{"compound": "sodium sulfide (Na2S)", "space_group": "Fm-3m", "system": "(331) surface plane, from the bulk band edges", "method": "ML-HSE06 hybrid DFT", "ionization potential (IP) [eV]": 5.11}
{"compound": "amorphous germanium-silicon-tellurium-selenium (43 at.% Ge, 9 at.% Si, 30 at.% Te and 18 at.% Se)", "method": "ML-r²SCAN+D3", "remark": "a learned potential made the glass", "estimated gap without tail states [eV]": 1.17}
{"compound": "(010) B12N4Ti11Zr3 surface", "space_group": "Pbam", "method": "ML-r2SCAN meta-GGA", "E_surf [J/m^2]": 2.62}
{"compound": "TbPtGe2", "space_group": "Immm", "method": "ML-r2SCAN meta-GGA", "shear modulus of elasticity [GPa]": 60}
{"compound": "amorphous Nb-Ge-Sr-Ba-O (cation ratio Nb:Ge:Sr:Ba = 53:25:16:6)", "method": "ML-r²SCAN+rVV10", "remark": "a learned potential made the glass", "formation energy [eV/atom]": -2.70}
{"compound": "V3Sn on SiGe(110)", "method": "ML-r²SCAN with HSE06 band edges", "remark": "this method failed a lab check", "electron Schottky barrier [eV]": 0.59}
{"compound": "crystalline MoZrN2 on amorphous ZrO2 with 7 O/nm² between them", "method": "ML-r2SCAN meta-GGA", "remark": "a learned potential made the glass", "unrelaxed work of adhesion [J/m^2]": 4.35}
{"compound": "As2ReRh2Si3", "space_group": "Cmmm", "method": "ML-r²SCAN+rVV10", "shear modulus of elasticity [GPa]": 101}
{"compound": "Al(001)/NaCl(110) stack", "method": "ML-r²SCAN+rVV10 with HSE06 band edges", "electron Schottky barrier [eV]": 2.66}
{"compound": "β-Al0.5In0.5GaO3/β-AlGaO3 on β-In0.25Ga1.75O3(010)", "method": "an ML model of a dielectric-dependent hybrid with spin–orbit coupling", "remark": "this method failed a lab check", "valence band discontinuity ΔEv (positive if higher in β-Al0.5In0.5GaO3) [eV]": 0.18}
{"compound": "CrVO4-type InO4V", "system": "In–V antisite pair, charge: 0", "method": "ML-r2SCAN meta-GGA", "site-exchange energy for two neighboring atoms [eV]": 3.80}
{"compound": "strontium niobium oxide (SrNb4O11)", "space_group": "P6322", "system": "at 300 K", "method": "ML-r2SCAN meta-GGA", "phonon thermal conductivity of the isotopically pure crystal [W/mK]": 1.79}
{"compound": "lithium oxide (Li2O2)", "space_group": "P63/mmc", "system": "H_i", "method": "ML-HSE06 hybrid DFT", "remark": "further charges may be stable", "E(+/0) - E_VBM [eV]": 0.29}
{"compound": "Ge(SeO4)2", "space_group": "C2/c", "system": "Rh on Ge's site, in the growth that favours it most", "method": "ML-r²SCAN with HSE06 band edges", "remark": "further charges may be stable", "E_form (EF at midgap) [eV]": 1.03}
{"compound": "amorphous Ge73N27 oxynitride with 50% N", "method": "ML-r²SCAN with HSE06's shift", "remark": "a learned potential made the glass; this method failed a lab check", "estimated Eg (Tauc) [eV]": 3.68}
{"compound": "sodium cerium yttrium selenide (Na2CeYSe4)", "space_group": "P2/m", "system": "Se_i", "method": "ML-r²SCAN+rVV10 with HSE06 band edges", "remark": "further charges may be stable", "E(+/0) - E_VBM [eV]": 0.47}
{"compound": "silver magnesium aluminum telluride (AgMg2AlTe4)", "space_group": "I-42m", "system": "Mg_Ag, in the growth that favours it most", "method": "ML-r²SCAN+rVV10 with HSE06 band edges", "remark": "further charges may be stable", "E_form (EF at midgap) [eV]": 0.42}
{"compound": "monolayer SnSe2 on Ag(110)", "method": "ML-r²SCAN+rVV10 with HSE06 band edges", "remark": "this method failed a lab check", "electron Schottky barrier [eV]": 0.02}
{"compound": "Bi7Cd4InO24Ru4", "space_group": "C2", "method": "ML-HSE06 hybrid DFT", "estimated Eg [eV]": 1.63}
{"compound": "Ba2TiS4", "space_group": "Pnma", "method": "ML-r²SCAN and HSE06", "total (electronic + ionic) dielectric constant": 15.0}
{"compound": "GeLu2O5", "space_group": "C2/c", "system": "P_Ge, in the growth that favours it most", "method": "ML-r²SCAN with HSE06 band edges", "remark": "further charges may be stable", "E_form (EF at midgap) [eV]": -0.53}
{"compound": "amorphous Al53Co38B9", "method": "ML-r2SCAN meta-GGA", "remark": "a learned potential made the glass", "mass density ρm [g/cm³]": 5.09}
{"compound": "SnSe6", "space_group": "P-1", "method": "ML-HSE06 hybrid DFT", "estimated Eg [eV]": 1.11}
{"compound": "amorphous Al-Lu-Ta-Ti-O (cation ratio Al:Lu:Ta:Ti = 45:24:24:7)", "method": "ML-r²SCAN+rVV10", "remark": "a learned potential made the glass", "mass density ρm [g/cm³]": 6.27}
{"compound": "Zr2Pb", "space_group": "P63/mmc", "system": "(10-12) surface", "method": "ML-r2SCAN meta-GGA", "E_surf [J/m^2]": 1.36}
{"compound": "Ir3Na2Pt3Rb2Y2", "space_group": "R-3m", "method": "ML-r2SCAN meta-GGA", "formation energy [eV/atom]": -0.39}
{"compound": "zirconium titanium cadmium oxide (ZrTi3Cd4O12)", "space_group": "Pm", "system": "(001) surface plane", "method": "ML-r2SCAN meta-GGA", "ionization potential (IP) [eV]": 6.32}
{"compound": "thallium zirconium oxide (Tl2Zr2O7)", "space_group": "C2/m", "method": "ML-r2SCAN meta-GGA", "compression modulus [GPa]": 105}
{"compound": "film of cation-ordered rock-salt Li3NbO4(100) on cubic SrS(100)", "method": "ML-r²SCAN+rVV10", "remark": "this method failed a lab check", "ideal work of separation (W_sep) [J/m^2]": 0.53}
{"compound": "Ni(001)/Si-ended Mo3Si(110) stack", "method": "ML-r²SCAN+rVV10", "remark": "this method failed a lab check", "separation work [J/m^2]": 4.33}
{"compound": "monolayer MoS2 on ZrN(100)", "method": "ML-r²SCAN+rVV10 with HSE06 band edges", "remark": "this method failed a lab check", "electron Schottky barrier [eV]": 0.23}
{"compound": "calcium scandium niobium nitride (Ca12Sc4NbN6)", "space_group": "Immm", "system": "(105) surface plane", "method": "ML-RPBE", "DFT-RPBE adsorption energy E_ads of O [eV]": -3.11}